Within ML-DFT (r2SCAN), V2O3(SO4)2 [C2/c] is found to have an elastic stiffness C44 of 32 GPa.

the orthorhombic PtGe(101)/tetragonal PtS(101) interface was studied in ML-r²SCAN+rVV10 with HSE06 band edges (remark: this method failed a lab check), where its hole barrier height equals 0.8 eV.

Within ML-r²SCAN+rVV10 and r²SCAN, C5H8CsNO4 [P1] is found to have an abs(d<sub>h</sub>) of 3.1 pC/N.

LaCuSe<sub>2</sub> [#62] was studied in ML-DFT (r2SCAN), where its spacing of the two lowest CBs equals 0.0 eV.

Within ML-DFT (r2SCAN), DyPS4 [I4_1/acd] (300 K) is found to have a phonon thermal diffusivity of 0.9 mm²/s.

Within ML-DFT (r2SCAN), La<sub>8</sub>Zr<sub>5</sub>Ta<sub>2</sub>V<sub>3</sub>Sn<sub>12</sub> [#47] is found to have a net magnetic moment μ of 0.00 μ_B/atom.

Within ML-hybrid DFT (HSE06), the (103) face of diyttrium trisulfide [#70] (from the bulk band edges) is found to have a CBM depth below vacuum of 3.6 eV.

B5H8LiNO4 [P-1] was studied in ML-r²SCAN+rVV10 shifted to the HSE06 gap, where its optical birefringence (λ → ∞) equals 0.08.